Surrogate-model predictions

hexagonal tantalum diboride (10-11)/rhombohedral lanthanum aluminate (10-14) by ML-predicted r2SCAN+rVV10 (remark: this method failed a lab check: work of separation) => separation work 1.6 J/m²